ML estimates for materials that may not exist (not simulated directly).

Task: estimate the ML-r2SCAN result for Hf2Co8Ni2Ge7 in P1.
Answer: shear wave velocity 2.97 km/s

Q: What does ML-r2SCAN+U shifted to the HSE06 gap give for CaCo2(NbO4)2 in P-1, no. 2?
A: The estimated absorption onset relative to the band gap is 0.152 eV.